Predictions of a model fitted to DFT for possibly hypothetical materials (not calculations)

[ML-r2SCAN] Si(TeO₄)₂ (No. 15): clamped-ion permittivity ε∞ computed with the r2SCAN functional = 3.47
[ML-r2SCAN] LiGaMgWN₄ (No. 7): clamped-ion permittivity ε∞ computed with the r2SCAN functional = 5.12
[ML-HSE06] Nd₃WO₆(AlO₃) (No. 39): optical dielectric constant = 4.03
[ML-HSE06] Mn8In16Te7SeS21O3 (I-4): optical dielectric constant = 6.05
[ML-r2SCAN and r2SCAN+rVV10] InSiTe₃ (No. 12): optical dielectric constant = 10.6
[ML-r2SCANh] Tl₂ZrTe₃ (No. 11): optical dielectric constant = 12.3
[ML-r2SCAN] NiTiGe₃O₉ (No. 148): clamped-ion permittivity ε∞ computed with the r2SCAN functional = 4.84
[ML-HSE06] rubidium azide (RbN₃) (No. 140): optical dielectric constant = 2.41